Ga0.15Te0.75S0.1 glass by ML-HSE06 (remark: a learned potential made the glass) -> predicted band gap (tail states excluded) 1.25 eV
interface of β-In0.25Al0.75GaO3 with β-Ga1.25Al0.75O3 on β-Al0.25Ga1.75O3(010) by an ML model of a dielectric-dependent hybrid with spin–orbit coupling (remark: this method failed a lab check) -> valence band offset of the first layer with respect to the second layer 0.00 eV
Ta(110)/HfC(110) (rock salt type) stack by ML-r2SCAN+rVV10 (remark: this method failed a lab check) -> interfacial work of separation 5.15 J/m²
cobalt(II) sulfide [F-43m, #216] by ML-r2SCAN, quasi-harmonic to first order -> r2SCAN-calculated average linear thermal expansivity at T = 300 K 5.2 10⁻⁶/K
La15 N4 P8 Sb3 [R3, #146], Sb–La antisite pair, charge: 0 by ML-r2SCAN+rVV10 -> E_f (close antisite pair) 4.44 eV
Ag1 Ga1 Pb1 S5 [P2_1/m, #11] by ML-r²SCAN -> effective hole mass 0.79 m0
Ba4Hf3O10 [I4/mmm], Ba on Hf's site, in the growth that favours it most by ML-r2SCAN with HSE06 band edges (remark: further charges may be stable) -> formation energy for E_F in the middle of the band gap 3.34 eV
Ge0.32As0.35S0.33 glass by an ML model of a learned potential -> mass per unit volume 3.90 g/cm3
WSi2(110)/monolayer BiOCl by ML-r2SCAN+rVV10 with HSE06 band edges (remark: this method failed a lab check) -> E_c − E_F at the interface -0.42 eV
Mg2CoSnS4 [I-42m], Mg migration by the interstitial mechanism, charge: 1, path: the easiest by ML-HSE06 on a learned potential's paths -> migration barrier 0.72 eV
Ge0.51Sb0.06Se0.43 glass by ML-r2SCAN+D3 (remark: a learned potential made the glass) -> predicted band gap (tail states excluded) 1.30 eV
Cu1 F4 O3 Sr2 [Cc, #9], (010)-oriented surface by ML-r²SCAN -> surface energy per unit area 0.47 J/m²